# Estimates from a network trained on simulations for possibly hypothetical materials (not simulated directly)

Task: estimate the ML-r2SCAN result for Ni₈Co₁₅B₆ [#225].
Answer: cohesive energy per atom 5.1 eV/atom

Q: What does ML-r2SCAN give for InMn₂Sb [#123]?
A: The cohesive energy per atom is 2.9 eV/atom.

Task: estimate the ML-r2SCAN+rVV10 result for K3CaY3Te7 [R3m].
Answer: cohesive energy per atom 4.2 eV/atom

Q: What does ML-r2SCAN give for GaV₁₂Ge₃ [#47]?
A: The cohesive energy per atom is 4.7 eV/atom.

Task: estimate the ML-r2SCAN result for Pd₃IrFeMg₃ [#123].
Answer: cohesive energy per atom 4.1 eV/atom

Task: estimate the ML-r2SCAN result for Sr4TiN4 [P-1].
Answer: cohesive energy per atom 4.6 eV/atom

Q: What does ML-r2SCAN give for Cr₂FeTeO₃ [#8]?
A: The cohesive energy per atom is 4.7 eV/atom.

Task: estimate the ML-r2SCAN result for Rh₃Pd₁₄GaY₁₁ [#25].
Answer: cohesive energy per atom 5.1 eV/atom

Task: estimate the ML-r2SCAN result for Sn₄Ru₆ScGe₂ [#191].
Answer: cohesive energy per atom 5.0 eV/atom

Task: estimate the ML-r2SCAN result for Sn₁₈Fe₃₆LiP₁₇ [#164].
Answer: cohesive energy per atom 4.0 eV/atom

Q: What does ML-r2SCAN+rVV10 give for In₂NaK₄SbO₄S₄ [#111]?
A: The cohesive energy per atom is 3.7 eV/atom.

Q: What does ML-r2SCAN give for AlMn₃Sc₃Ge₂ [#189]?
A: The cohesive energy per atom is 4.2 eV/atom.

Task: estimate the ML-r2SCAN result for Re2C [P63/mmc].
Answer: cohesive energy per atom 7.7 eV/atom

Task: estimate the ML-r2SCAN result for CrPd₂Te₄ [#12].
Answer: cohesive energy per atom 3.3 eV/atom

Q: What does ML-r2SCAN+rVV10 give for In₄GdBaAs₂P₂ [#164]?
A: The cohesive energy per atom is 3.8 eV/atom.

Task: estimate the ML-r2SCAN result for Ir₃Ni₉In₂₄Al₂ [#12].
Answer: cohesive energy per atom 3.6 eV/atom